# Estimates from a network trained on simulations

Calculations on non-crystalline Si20.5La15.4O64.1 with ML-hybrid DFT (HSE06) (remark: a learned potential made the glass) yield a predicted electronic band gap taking tail states into account of 5.78 eV.